Approximate values: calculated results with some random noise added.

Checked the approximate DFT-r2SCAN trap level Et − Ev (8+/6+) for a pair made of S at the O position and Sn at the Hf position in monoclinic HfO₂ (P2₁/c, #14) (remark: S_O–Sn_Hf(+8) has rearranged away from the named sites; the host may rearrange around S_O–Sn_Hf(+8); S_O–Sn_Hf(+8) may not be converged; the host may rearrange around S_O–Sn_Hf(+6); S_O–Sn_Hf(+6) may not be converged; a level of S_O–Sn_Hf may be missing) and got about -0.05 eV.
Modelling Cd at the Ga position in GaN with approximate DFT-r2SCAN, one finds that the trap level Et − Ev (0/−) is about 0.21 eV.
Property: trap level Et − Ev (+/0); system: Mg at the Hf position in ordered Hf₀.₅Zr₀.₅O₂ (Pc, #7, an ordered alloy) (remark: the host may rearrange around Mg_Hf(+1); a lower state of Mg_Hf(+1) may be missing; the host may rearrange around Mg_Hf(0)); approximate DFT-r2SCAN value: about -0.1 eV.
The predicted trap level Et − Ev (3+/+) for a pair made of In at the Cd position and a missing Te atom in CdTe, using approximate DFT-r2SCAN, is 0.0 eV.
Based on approximate DFT-r2SCAN, the trap level Et − Ev (3+/2+) for a pair made of Si at the Y position and Si at the Y position in cubic Y₂O₃ is estimated at -0.34 eV.
Note that the approximate DFT-r2SCAN trap level Et − Ev (−/2−) for C on O's site in α-quartz SiO2 (P3221) is 4.9 eV.
According to approximate PBE0, the trap level Et − Ev (0/−) for W on Hf's site next to Y on Zr's site in HfZrO4 (Pc, an ordered alloy) equals 4.04 eV.
The approximate DFT-r2SCAN value of the trap level Et − Ev (2+/+) for Mg on Cu's site next to Zn on Cu's site in Cu2O (Pn-3m) (remark: the host may rearrange around Mg_Cu–Zn_Cu(+1)) is -0.49 eV.
Applied to Nb on Hf's site next to Sn on Hf's site in monoclinic HfO2 (P21/c), approximate PBE0 gives the trap level Et − Ev (2−/3−) as 5.36 eV.
The trap level Et − Ev (−/2−) obtained with approximate DFT-HSE06 for a pair made of Mg at the Al position and Ti at the Al position in alpha-Al₂O₃ (R3̄c, #167) is about 6.76 eV.
When W on Hf's site next to a vacancy of O in HfZrO4 (Pc, an ordered alloy) is treated with approximate PBE0, the trap level Et − Ev (+/0) is about 4.19 eV.
